Neural-network predictions for real and hypothetical materials (not first-principles results):

Crystal	Space group	Theory	Static dielectric constant
GdYMgPtO6	C2	ML-r2SCAN meta-GGA	15.3
strontium magnesium tantalate	P-3m1	ML-HSE06 hybrid DFT	42.0
sodium magnesium vanadium sulfide NaMg4V3S12	I-42d	ML-r2SCAN meta-GGA	9.5
cesium potassium niobium oxide CsK2Nb3O9	R3m	ML-r2SCAN meta-GGA	59.1
Sr2InAsWO5	P-1	ML-r2SCAN meta-GGA	28.1
Sr2Y2O5	Cmcm	ML-r2SCAN meta-GGA	15.6
bismuth aluminum oxide BiAlO3	Pmc21	ML-r2SCAN meta-GGA	44.3
rubidium zinc sulfide Rb6ZnS4	P63mc	ML-r2SCAN meta-GGA	7.3
rubidium zinc gallium sulfide RbZn3GaS5	P1	ML-r2SCAN meta-GGA	9.0
zinc cobalt oxide Zn5Co2O8	Cm	ML-r2SCAN+U and HSE06	10.9
VO(HCO2)2	P4212	ML-r2SCAN+U and HSE06	5.13
Ag2CdO(CO3)	Pmma	ML-r2SCAN and r2SCAN+rVV10	10.2
potassium lanthanum uranium sulfide K3La3US8	R-3m	ML-r2SCAN and r2SCAN+rVV10	10.9
silver hexafluorotantalate	P42/mcm	ML-r2SCAN meta-GGA	6.34
Li5AgSBrO9	P21	ML-r2SCAN meta-GGA	7.6
Ba3ZnAs2O9	P63/mmc	ML-r2SCAN meta-GGA	17.7
CuWO4	P-1	ML-r2SCAN+U, with HSE06's ε∞	12.0
Tm2O2(CLi2)	P-3m1	ML-r2SCAN meta-GGA	34.9
zinc magnesium telluride ZnMg2Te3	Cmc21	ML-r2SCAN and r2SCAN+rVV10	8.1
thorium hafnium oxide ThHf2O6	C2/m	ML-PBE0	16.5
RbHI2	P21	ML-r2SCANh	7.0
Tb2SiO5	C2/c	ML-HSE06 hybrid DFT	11.0
In2SmP3	Imm2	ML-r2SCANh	15.8
nickel zirconium oxide Ni2ZrO5	P-1	ML-r2SCAN and HSE06	15.2
Ba6TeSe2S3	P4bm	ML-r2SCAN and r2SCAN+rVV10	13.0
Ga3B3AsP5	Fmm2	ML-r2SCAN meta-GGA	11.0
CuSr30AlO32	P4/mmm	ML-r2SCAN meta-GGA	20.9
zirconium titanium vanadium oxide ZrTi7V16O56	R-3	ML-r2SCANh	31.7
iron molybdenum fluoride FeMoF6	P2/c	ML-r2SCAN+U+rVV10 and HSE06	6.8
La3MoO6(BO3)	P63	ML-r2SCAN meta-GGA	17.0
aluminum vanadium oxide Al2VO4	Pmmn	ML-r2SCAN+U and HSE06	8.7
VInNiRhO7	P42nm	ML-r2SCAN+U and PBEsol+U	44.6